These calculated values have been blurred a little, so none is exact

We ran approximate HSE on Cd incorporated on the Ga sublattice next to Sn incorporated on the Ga sublattice in wurtzite GaN (space group #186) and found that its binding energy E$_b$ (> 0 is attractive) for $\mathrm{Cd_{Ga}}^{-}$ + $\mathrm{Sn_{Ga}}^{+}$ ⇌ ($\mathrm{Cd_{Ga}}$–$\mathrm{Sn_{Ga}}$)$^{0}$ is 0.51 eV. When F on O's site next to Sr on Zr's site in monoclinic ZrO2 (space group P21/c) is calculated with approximate HSE (remark: the host may rearrange around Sr_Zr(0)), the binding energy E$_b$ (> 0 is attractive) for neutral pair from neutral constituents is 4.27 eV. When a substitutional C impurity next to a substitutional Sn impurity in diamond-cubic Ge (space group #227) is calculated with approximate HSE, the binding energy E$_b$ (> 0 is attractive) for Fermi energy at the valence band edge is 0.35 eV. We ran approximate HSE on N incorporated on the O sublattice next to N incorporated on the O sublattice in theta-Al$_2$O$_3$ and found that its binding energy E$_b$ (> 0 is attractive) for $\mathrm{N_{O}}^{0}$ + $\mathrm{N_{O}}^{0}$ ⇌ ($\mathrm{N_{O}}$–$\mathrm{N_{O}}$)$^{0}$ is 1.89 eV. When H at an interstitial site next to H at an interstitial site in hexagonal La$_2$O$_3$ (space group #164) is calculated with approximate HSE, the binding energy E$_b$ (> 0 is attractive) for Fermi energy at the conduction band edge is 0.24 eV. When N incorporated on the P sublattice next to Te incorporated on the P sublattice in 3C-GaP is calculated with approximate HSE (remark: the host may rearrange around N_P–Te_P(-1)), the binding energy E$_b$ (> 0 is attractive) for $\mathrm{N_{P}}^{0}$ + $\mathrm{Te_{P}}^{+}$ + 2 e⁻ ⇌ ($\mathrm{N_{P}}$–$\mathrm{Te_{P}}$)$^{-}$ is 1.08 eV. We ran approximate HSE on Ga on Sn's site next to Na on Sn's site in alpha-SnO (space group P4/nmm) and found that its binding energy E$_b$ (> 0 is attractive) for $\mathrm{Ga_{Sn}}^{-}$ + $\mathrm{Na_{Sn}}^{-}$ ⇌ ($\mathrm{Ga_{Sn}}$–$\mathrm{Na_{Sn}}$)$^{2-}$ is 0.06 eV. We ran approximate HSE on Sc incorporated on the Si sublattice next to H at an interstitial site in 4H-SiC (space group #186) and found that its binding energy E$_b$ (> 0 is attractive) for $\mathrm{Sc_{Si}}^{-}$ + $\mathrm{H_{i}}^{-}$ ⇌ ($\mathrm{Sc_{Si}}$–$\mathrm{H_{i}}$)$^{2-}$ is 0.43 eV. When La on Sr's site next to Nb on Ti's site in tetragonal SrTiO3 (space group I4/mcm) is calculated with approximate HSE (remark: sensitive to the host's soft mode; the perfect host can distort, which the reference lacks), the binding energy E$_b$ (> 0 is attractive) for Fermi energy at the conduction band edge is -0.46 eV. When Zr incorporated on the Ga sublattice next to an O vacancy in monoclinic Ga$_2$O$_3$ is calculated with approximate HSE, the binding energy E$_b$ (> 0 is attractive) for neutral pair from neutral constituents is -0.5 eV. When Si incorporated on the Hf sublattice next to Zr incorporated on the Hf sublattice in m-HfO$_2$ is calculated with approximate HSE (remark: some electrons of Si_Hf–Zr_Hf(-2) may be the host's own; some electrons of Si_Hf(-2) may be the host's own), the binding energy E$_b$ (> 0 is attractive) for $\mathrm{Si_{Hf}}^{2-}$ + $\mathrm{Zr_{Hf}}^{0}$ ⇌ ($\mathrm{Si_{Hf}}$–$\mathrm{Zr_{Hf}}$)$^{2-}$ is 0.1 eV. We ran approximate HSE on Hf incorporated on the Al sublattice next to Si incorporated on the Al sublattice in wurtzite AlN (remark: the host may rearrange around Hf_Al–Si_Al(-2)) and found that its binding energy E$_b$ (> 0 is attractive) for Fermi energy at the conduction band edge is 1.83 eV. We ran approximate HSE on Si incorporated on the Y sublattice next to Si incorporated on the Y sublattice in cubic Y$_2$O$_3$ (remark: the host may rearrange around Si_Y–Si_Y(+4)) and found that its binding energy E$_b$ (> 0 is attractive) for $\mathrm{Si_{Y}}^{2+}$ + $\mathrm{Si_{Y}}^{2+}$ ⇌ ($\mathrm{Si_{Y}}$–$\mathrm{Si_{Y}}$)$^{4+}$ is 0 eV. We ran approximate HSE on Al incorporated on the Zr sublattice next to an O vacancy in ordered Hf$_{0.5}$Zr$_{0.5}$O$_2$ (space group #7) (ordered arrangement of the alloy atoms) and found that its binding energy E$_b$ (> 0 is attractive) for $\mathrm{Al_{Zr}}^{-}$ + $\mathrm{V_{O}}^{+}$ ⇌ ($\mathrm{Al_{Zr}}$–$\mathrm{V_{O}}$)$^{0}$ is 1.17 eV. When Ge incorporated on the In sublattice next to Mo incorporated on the In sublattice in bixbyite In$_2$O$_3$ (space group #206) is calculated with approximate HSE, the binding energy E$_b$ (> 0 is attractive) for $\mathrm{Ge_{In}}^{+}$ + $\mathrm{Mo_{In}}^{2+}$ ⇌ ($\mathrm{Ge_{In}}$–$\mathrm{Mo_{In}}$)$^{3+}$ is -0.56 eV. We ran approximate HSE on Hf on Si's site next to Si on N's site in β-Si3N4 (space group P63/m) and found that its binding energy E$_b$ (> 0 is attractive) for Fermi energy at mid-gap is -0.03 eV. When a substitutional B impurity next to a native Si interstitial in diamond cubic Si (space group #227) is calculated with approximate HSE, the binding energy E$_b$ (> 0 is attractive) for Fermi energy at mid-gap is 1.41 eV. When Be incorporated on the Ga sublattice next to Si incorporated on the As sublattice in zinc-blende GaAs (space group #216) is calculated with approximate HSE, the binding energy E$_b$ (> 0 is attractive) for $\mathrm{Be_{Ga}}^{-}$ + $\mathrm{Si_{As}}^{-}$ + h⁺ ⇌ ($\mathrm{Be_{Ga}}$–$\mathrm{Si_{As}}$)$^{-}$ is 0 eV. When an Al vacancy next to an As vacancy in B3 AlAs is calculated with approximate HSE (remark: v_Al can rearrange into a lower defect), the binding energy E$_b$ (> 0 is attractive) for $\mathrm{V_{Al}}^{3-}$ + $\mathrm{V_{As}}^{+}$ ⇌ ($\mathrm{V_{Al}}$–$\mathrm{V_{As}}$)$^{2-}$ is 2.67 eV. When a N vacancy next to H at an interstitial site in hexagonal BN is calculated with approximate HSE, the binding energy E$_b$ (> 0 is attractive) for $\mathrm{V_{N}}^{+}$ + $\mathrm{H_{i}}^{+}$ ⇌ ($\mathrm{V_{N}}$–$\mathrm{H_{i}}$)$^{2+}$ is -0.26 eV. When a substitutional Be impurity next to a substitutional Be impurity in cubic diamond (C) is calculated with approximate HSE, the binding energy E$_b$ (> 0 is attractive) for Fermi energy at the conduction band edge is -3.6 eV. We ran approximate HSE on Ga incorporated on the Si sublattice next to Na at an interstitial site in quartz (SiO$_2$) (space group #154) (remark: the host may rearrange around Ga_Si–Na_i(-2); Ga_Si–Na_i(-2) may not be converged; some electrons of Ga_Si–Na_i(-2) may be the host's own; the host may rearrange around Na_i(-1)) and found that its binding energy E$_b$ (> 0 is attractive) for $\mathrm{Ga_{Si}}^{-}$ + $\mathrm{Na_{i}}^{-}$ ⇌ ($\mathrm{Ga_{Si}}$–$\mathrm{Na_{i}}$)$^{2-}$ is 0.69 eV. We ran approximate HSE on Sn on In's site next to a vacancy of Ga in CuAu-I ordered InGaAs2 (space group P-4m2) (an ordered alloy) (remark: Sn_In–v_Ga can rearrange into a lower defect; v_Ga can rearrange into a lower defect) and found that its binding energy E$_b$ (> 0 is attractive) for $\mathrm{Sn_{In}}^{+}$ + $\mathrm{V_{Ga}}^{2-}$ ⇌ ($\mathrm{Sn_{In}}$–$\mathrm{V_{Ga}}$)$^{-}$ is 0.33 eV. When Al incorporated on the Ga sublattice next to Hf incorporated on the In sublattice in InGaZnO$_4$ (space group #10) (ordered arrangement of the alloy atoms) is calculated with approximate HSE, the binding energy E$_b$ (> 0 is attractive) for $\mathrm{Al_{Ga}}^{0}$ + $\mathrm{Hf_{In}}^{+}$ ⇌ ($\mathrm{Al_{Ga}}$–$\mathrm{Hf_{In}}$)$^{+}$ is -0.01 eV.